Predictions of a model fitted to DFT for possibly hypothetical materials (not first-principles results):

compound; space group; method; result
Ti3Te2RuO10; R-3, #148; ML-DFT-r2SCAN; cohesive energy with spin-orbit coupling 5.41 eV/atom
Tl2HfMo3O12; R32, #155; ML-r²SCAN+U; gap slope with pressure -129 meV/GPa